Properties predicted by machine learning for known or invented materials (not calculations):

Formula; Symmetry; Functional; Stiffness matrix element C13 [GPa]
Pd-Rh-Cu-Ga compound PdRhCuGa; #160; ML-r2SCAN meta-GGA; 125
lanthanum tetraboride; #87; ML-r2SCAN meta-GGA; 56
Cs6SeBr4; #128; ML-r2SCAN+rVV10; 7
cesium ditungstate; #64; ML-r2SCAN+U+rVV10; 22
Ga3Al2NbO9 (gallium aluminum niobium oxide); #164; ML-r2SCAN meta-GGA; 136
TeS2; P-1; ML-r2SCAN+rVV10; 10
Ir2Mn2B (iridium manganese boride); #71; ML-r2SCAN meta-GGA; 136
Ca-Zr-Ni compound CaZr2Ni2; #127; ML-r2SCAN meta-GGA; 74
Ti-Hg-Ga compound TiHgGa; #189; ML-r2SCAN meta-GGA; 70
Ag2(PH3)4SO4; #114; ML-r2SCAN+rVV10; 14
La5P4S; #87; ML-r2SCAN meta-GGA; 37
BaAgAsS4; #82; ML-r2SCAN+rVV10 and r2SCAN; 24